# Learned estimates of DFT results for real and hypothetical materials (not calculations)

At the ML-r²SCAN level, cubic PdSiV6 (Pm-3, No. 200) shows an imaginary part of the interband dielectric function at 1 eV of 56.

According to ML-r²SCAN, Sr3Sb7Au2 (R-3m) has an imaginary part of the interband dielectric function at 1 eV of 34.9.

At the ML-r²SCAN level, Nb5FeIr4 (P4/mmm) shows an imaginary part of the interband dielectric function at 1 eV of 29.5.

According to ML-r²SCAN, tetragonal GaPd4Si3Y2 (P4/mmm, No. 123) has an imaginary part of the interband dielectric function at 1 eV of 26.0.